Calculated results with some random noise added

zincblende gallium arsenide, complex of a Be substitutional on Ga and a vacancy on the Ga sublattice by approximate HSE06 (remark: Be_Ga–v_Ga can rearrange into a lower defect; v_Ga can rearrange into a lower defect) -> E_b (positive means attraction) for Be_{Ga}′ + V_{Ga}× -> (Be_{Ga}–V_{Ga})′ -0.05 eV
argutite (germanium dioxide), complex of an As substitutional on Ge and a vacancy on the Ge sublattice by approximate HSE06 (remark: As_Ge–v_Ge can rearrange into a lower defect) -> charge-state transition level (2-/3-) referenced to the VBM 1.49 eV
ZnTe in F-43m, Fe migration by the interstitial mechanism, zinc-blende, charge 0, unpaired electrons: 2 by approximate HSE06 (remark: The search reached its limit of time before it had tried every likely hop, so a lower path is likelier than usual; By HSE06's final energies the form with 4 unpaired electrons is 0.06 eV lower, but its own barrier failed a test) -> migration energy (E_m) for three-dimensional transport 0.59 eV
monoclinic HfO2 in P21/c, Nb on Hf's site next to a vacancy of Hf by approximate HSE06 (remark: Nb_Hf–v_Hf(-4) may not be converged; Nb_Hf–v_Hf(-5) may not be converged; Nb_Hf–v_Hf can rearrange into a lower defect; at or just beyond a band edge in HSE06) -> charge-state transition level (4-/5-) referenced to the VBM 5.74 eV
zinc-blende AlAs in F-43m, Be on Al's site next to a vacancy of Al by approximate HSE06 (remark: Be_Al–v_Al can rearrange into a lower defect) -> charge-state transition level (3-/4-) referenced to the VBM 1.96 eV
α-alumina in R-3c, rhombohedral, aluminum–oxygen divacancy by approximate HSE06 (remark: the host may rearrange around v_Al–v_O(-3); v_Al can rearrange into a lower defect) -> E_b (positive means attraction) for V_{Al}′′′ + V_{O}× -> (V_{Al}–V_{O})′′′ -0.11 eV
MgO in Fm-3m, Li on Mg's site next to a vacancy of Mg by approximate HSE06 -> E_b (positive means attraction) for Li_{Mg}′ + V_{Mg}′′ -> (Li_{Mg}–V_{Mg})′′′ -0.79 eV
ordered zincblende In0.5Ga0.5As, As-vacancy-assisted migration of As-site S, doubly positive by approximate r²SCAN (remark: The search reached its limit of time before it had tried every likely hop, so a lower path is likelier than usual; The guest and the vacancy have formal charges of one sign, so they may repel, and be kept together only by the definition) -> ΔE_m ([0 1 0] direction) 1.97 eV
baddeleyite (zirconia), complex of a C substitutional on O and a Ti substitutional on Zr by approximate HSE06 -> charge-state transition level (4+/2+) referenced to the VBM 2.61 eV
2H-aluminum nitride, complex of a Hf substitutional on Al and a Sc substitutional on Al by approximate HSE06 -> E_b (positive means attraction) for Hf_{Al}× + Sc_{Al}× -> (Hf_{Al}–Sc_{Al})× 0.71 eV
beta-silicon nitride, complex of an Al substitutional on Si and a vacancy on the N sublattice by approximate HSE06 -> E_b (positive means attraction) for Al_{Si}′ + V_{N}• -> (Al_{Si}–V_{N})× 1.68 eV
tetragonal rutile tin dioxide, complex of an Al substitutional on Sn and a Zn substitutional on Sn by approximate HSE06 (remark: the host may rearrange around Al_Sn–Zn_Sn(0); the host may rearrange around Al_Sn–Zn_Sn(-1)) -> charge-state transition level (0/1-) referenced to the VBM 1.22 eV
hafnium silicate in I41/amd, tetragonal, complex of a B substitutional on Si and a Ti substitutional on Hf by approximate HSE06 -> E_b (positive means attraction) for B_{Si}′ + Ti_{Hf}× -> (B_{Si}–Ti_{Hf})′ 0.19 eV
InGaZnO4 in P2/m, N on O's site next to a vacancy of O, an ordered alloy by approximate HSE06 -> charge-state transition level (1+/1-) referenced to the VBM 3.14 eV
alpha-quartz SiO2 in P3221, vacancy of Si next to interstitial Li by approximate HSE06 (remark: the atom fills the vacancy; v_Si–Li_i(-3) may not be converged) -> charge-state transition level (2-/3-) referenced to the VBM 4.46 eV
cubic yttrium oxide in Ia-3, cubic, complex of a Ge substitutional on Y and a N substitutional on O by approximate HSE06 (remark: some electrons of Ge_Y–N_O(-3) may be the host's own) -> charge-state transition level (2-/3-) referenced to the VBM 5.56 eV
monoclinic gallium oxide, complex of a Sn substitutional on Ga and a Zr substitutional on Ga by approximate HSE06 -> E_b (positive means attraction) for Sn_{Ga}• + Zr_{Ga}• -> (Sn_{Ga}–Zr_{Ga})•• -0.85 eV
diamond-cubic Ge in Fd-3m, Al on Ge's site next to C on Ge's site by approximate HSE06 -> E_b (positive means attraction) for neutral pair from neutral constituents 0.84 eV
4H-silicon carbide, S diffusing interstitially, net charge 0 by approximate r²SCAN -> ΔE_m for migration in the (0 0 1) plane 1.09 eV
disilicon dinitride oxide in Cmc21, orthorhombic, complex of a C substitutional on N and a N-on-O antisite defect by approximate HSE06 -> charge-state transition level (1+/0) referenced to the VBM 0.84 eV
c-boron nitride, complex of a Si substitutional on B and a vacancy on the N sublattice by approximate HSE06 (remark: v_N can rearrange into a lower defect) -> E_b (positive means attraction) for neutral pair from neutral constituents 5.1 eV
wurtzite ZnO in P63mc, N on O's site next to S on O's site by approximate HSE06 (remark: N_O–S_O can rearrange into a lower defect) -> E_b (positive means attraction) for N_{O}′ + S_{O}× -> (N_{O}–S_{O})′ -0.17 eV
diamond-cubic silicon, C diffusing interstitially, net charge 0 by approximate r²SCAN -> migration energy (E_m) for three-dimensional transport 0.38 eV
TiO2 in P42/mnm, Cr migration by the interstitial mechanism, rutile, charge +3, unpaired electrons: 3 by approximate r²SCAN (remark: By the program's test, r2SCAN's top is a crossing of two electronic states, and not a smooth saddle) -> ΔE_m ([0 0 1] direction) 1.74 eV
wurtzite gallium nitride, complex of an In substitutional on Ga and H in an interstitial position by approximate HSE06 -> E_b (positive means attraction) for p-type limit, E_F = E_v 0.04 eV
bixbyite indium oxide in Ia-3, cubic, complex of a Si substitutional on In and a Si substitutional on In by approximate HSE06 -> E_b (positive means attraction) for Si_{In}• + Si_{In}• -> (Si_{In}–Si_{In})•• 0.06 eV
ordered Hf0.5Zr0.5O2 in Pc, monoclinic, complex of a Ta substitutional on Hf and a vacancy on the O sublattice, ordered alloy by approximate HSE06 -> charge-state transition level (1-/2-) referenced to the VBM 4.39 eV
bulk 2H-tungsten diselenide, Ga diffusing interstitially, singly positive by approximate r²SCAN (remark: r2SCAN's barrier changed by -0.13 eV from the smaller supercell to the larger, so it may not be converged in the cell's size) -> ΔE_m for migration in the (0 0 1) plane 1.39 eV
InP in F-43m, Fe migration by the vacancy mechanism, zinc-blende, on In's site, paired with a vacancy of In, charge -3, unpaired electrons: 5 by approximate HSE06 -> migration energy (E_m) for three-dimensional transport 1.87 eV
garnet YAG, O-vacancy-assisted migration of O-site Cl, triply positive by approximate r²SCAN -> migration energy (E_m) for three-dimensional transport 3.03 eV
BeO in P63mc, Ru migration by the interstitial mechanism, wurtzite, charge +1, unpaired electrons: 1 by approximate r²SCAN -> ΔE_m for migration in the (0 0 1) plane 1.18 eV
fcc gold, Au-vacancy-assisted migration of Au-site Co by approximate r²SCAN -> migration energy (E_m) for three-dimensional transport 0.57 eV